Estimates, from a fitted model

Columns: ML-estimated total thermal conductivity [W/(m K)]; ML-estimated melting point [kelvins]; ML-estimated volume modulus [GPa]; ML-estimated enthalpy of formation [eV/atom]; ML-estimated coefficient of linear thermal expansion [10⁻⁶/K]
Co2AlSb3: 15 1243 100 -0.26 11.9
SrNb2F12: 1.2 608 24 -3.43 19.0
HoTe4Pd3 (Pm-3n): 9 1353 80 -0.75 13.1
LiAg9Te5: 0.23 1069 50 -0.22 21.7
CsAg2Br3: 0.17 623 12 -1.03 35.3
CsY(MoO4)2 (C2/c): 2.5 1409 59 -2.54 13.4
Cs2HgPtCl6: 0.46 765 19 -1.37 33.7
Li3GaAs2: 4.8 1257 44 -0.69 17.6
AgMgBi: 13 869 52 -0.17 20.6
Te0.8S0.2: 1.3 639 20 0.00 25.6
Rb3Zn2Ag6I13: 0.22 666 12 -0.78 31.1
HfTe0.1S1.9: 4.5 1741 39 -1.73 11.2
Ta0.99Mn0.01: 50 3107 200 -0.02 6.7
EuBi3I11: 0.42 668 13 -0.69 25.5
Cr0.0403Ti0.9667S2 (P-3m1): 5.1 1453 45 -1.42 16.8
Mn2Ge0.59Si0.41: 7.3 1332 100 -0.24 15.2
Bi2Tl4O9: 1.3 1165 90 -0.95 14.0
Ba3MgAs2O9: 2.3 1677 80 -2.69 14.2
NaCaF3: 3.7 1274 57 -3.72 24.6
Nd0.7Tm0.3RhIn5: 44 1389 77 -0.51 15.3
Ag0.85Cu0.15SbSe2: 0.45 787 37 -0.21 19.0
RbSe: 0.8 883 16 -1.09 31.3
YNiS (F-43m): 12 1668 100 -1.35 12.7
CeNSbS2: 1.5 1330 58 -1.25 12.5